Estimates, from a fitted model

For each compound: ML-estimated highest phonon frequency ω_max [cm⁻¹]; ML-estimated θ_D [kelvin]; ML-estimated linear thermal expansion coefficient [10⁻⁶/K]
Rb2CoGeO4 is 785, 293, 16
SmZnB5O10 is 1323, 676, 6.7
Yb2CoPtO6 is 637, 343, 9
Tl2PbF6 is 447, 152, 24
K3Nd3PtSeTe6 is 191, 170, 20
rhombohedral Mn0.5Fe0.5CO3 [R-3c] is 1430, 497, 12
CLi4N2Te is 1662, 282, 23
GaBi4S8 is 350, 201, 13
Zn3I4Br2 is 226, 128, 25
LiGeInO is 556, 278, 17
SbCCl is 1292, 159, 24
Sr(HO)2 is 3942, 337, 14
HfPt2 is 160, 243, 9
TiNbC2 is 668, 841, 7.6
Ge2AgWO6 is 899, 333, 7.0
Mn0.97Cu0.03Fe2O4 is 625, 505, 9